Surrogate-model predictions

According to estimated r2SCAN+rVV10, P-43m Cu3TaSe4(110) on Pmmm KAuO2(001) has an ideal work of separation (W_sep) of 0.31 J/m^2.

At the estimated r2SCAN+rVV10 level, the baddeleyite-type ZrO₂(1̄11)–Hf(0001) interface (remark: this method failed a lab check: a work of adhesion's change between two substrates) shows a separation work of 2.43 J/m^2.

At the estimated r2SCAN+rVV10 level, the KLaO₂(101̄4)/SrN₂O₆(110) interface shows an ideal work of separation (W_sep) of 0.54 J/m^2.

At the estimated r2SCAN+rVV10 level, P3121 BaZnO2(01-12) on Immm RbO(001) shows an ideal work of separation (W_sep) of 0.36 J/m^2.

According to estimated r2SCAN+rVV10, Cmcm ZrGe2(001) on Fm-3m ZrB12(100) has an ideal work of separation (W_sep) of 2.31 J/m^2.

At the estimated r2SCAN+rVV10 level, the Ti₃Se₄(101̄0)/Fe₃O₄(110) interface shows an ideal work of separation (W_sep) of 2.01 J/m^2.

According to estimated r2SCAN+rVV10, P63/mmc Zr(10-10) on C2/c Pd5B2(100) has an ideal work of separation (W_sep) of 4.66 J/m^2.

At the estimated r2SCAN+rVV10 level, the Ta₂Se₃(101̄)/NbC(100) interface shows an ideal work of separation (W_sep) of 0.79 J/m^2.